{"compound": "orthorhombic SmEuCuSe3", "space_group": "Ccce", "method": "ML-r²SCAN", "effective mass of electrons [m₀]": 0.64}
{"compound": "MgCaSe2", "space_group": "Cm", "method": "ML-r2SCAN+rVV10", "effective mass of electrons [m₀]": 0.41}
{"compound": "monoclinic Y2Sc3BiS9", "space_group": "C2/c", "method": "ML-r2SCAN+rVV10", "effective mass of electrons [m₀]": 1.28}
{"compound": "trigonal GdAlTeO6", "space_group": "P312", "method": "ML-r²SCAN", "effective mass of electrons [m₀]": 0.64}
{"compound": "monoclinic BiHfS3Cl", "space_group": "C2", "method": "ML-r2SCAN+rVV10", "effective mass of electrons [m₀]": 0.70}
{"compound": "RbLiCrO4", "space_group": "P21/c", "method": "ML-r²SCAN", "effective mass of electrons [m₀]": 16.1}
{"compound": "C4H6N4O2", "space_group": "Cmcm", "method": "ML-r2SCAN+rVV10", "effective mass of electrons [m₀]": 2.35}
{"compound": "hexagonal KSc(C2O4)2·2H2O", "space_group": "P6222", "method": "ML-r2SCAN+rVV10", "effective mass of electrons [m₀]": 5.5}
{"compound": "tetragonal Y2Zn2S5", "space_group": "P-4m2", "method": "ML-r2SCAN, without spin-orbit coupling, over all directions", "effective mass of electrons [m₀]": 0.41}
{"compound": "Cs2Na2Ni2IBrO12", "space_group": "C2/m", "method": "ML-r²SCAN", "effective mass of electrons [m₀]": 1.33}
{"compound": "triclinic KNpH2F8", "space_group": "P-1", "method": "ML-r2SCAN+rVV10", "effective mass of electrons [m₀]": 29}
{"compound": "tetragonal Te3Au4S21Cl8", "space_group": "I41/amd", "method": "ML-r2SCAN+rVV10", "effective mass of electrons [m₀]": 1.96}
{"compound": "Rb2Hg3Ge2Ir2W2Se16", "space_group": "Pc", "method": "ML-r2SCAN+rVV10", "effective mass of electrons [m₀]": 1.17}
{"compound": "triclinic NaAmP2S6", "space_group": "P-1", "method": "ML-r2SCAN+rVV10", "effective mass of electrons [m₀]": 9.6}
{"compound": "orthorhombic SrHf2O5", "space_group": "Fddd", "method": "ML-r²SCAN", "effective mass of electrons [m₀]": 0.69}
{"compound": "monoclinic Rb6Se7", "space_group": "P21/m", "method": "ML-HSE06", "effective mass of electrons [m₀]": 0.64}
{"compound": "C7H7ClS", "space_group": "Pna21", "method": "ML-r2SCAN+rVV10", "effective mass of electrons [m₀]": 4.3}
{"compound": "monoclinic Sr4HfTiMn2O12", "space_group": "P21", "method": "ML-r2SCAN+U", "effective mass of electrons [m₀]": 0.62}
{"compound": "orthorhombic Th3MoN6", "space_group": "Cmc21", "method": "ML-r²SCAN", "effective mass of electrons [m₀]": 2.34}
{"compound": "orthorhombic K2NiSi4O10", "space_group": "P212121", "method": "ML-r²SCAN", "effective mass of electrons [m₀]": 12.0}
{"compound": "orthorhombic Ba3Dy4Mg10Ga12O37", "space_group": "Pmma", "method": "ML-r²SCAN", "effective mass of electrons [m₀]": 0.41}
{"compound": "orthorhombic BaGaAs2HF16", "space_group": "Cmc21", "method": "ML-r2SCAN+rVV10", "effective mass of electrons [m₀]": 0.97}
{"compound": "ZnAlRhO4", "space_group": "Imma", "method": "ML-r²SCAN", "effective mass of electrons [m₀]": 0.64}
{"compound": "tetragonal Ag3GaAl2Se6", "space_group": "I-4", "method": "ML-r2SCAN+rVV10", "effective mass of electrons [m₀]": 0.161}